Surrogate-model predictions

We ran ML-predicted r2SCAN+rVV10 on trigonal CaMg2N2(10-11) grown on orthorhombic BaMgF4(010) and found that its work of separation W_sep is 0.58 J/m².